Sr2Fe0.1Ni0.9TeO6? ML-estimated highest optical phonon frequency is 829 cm⁻¹. zirconium titanium oxide (Zr0.11Ti0.89O2)? ML-estimated highest optical phonon frequency is 837 cm⁻¹.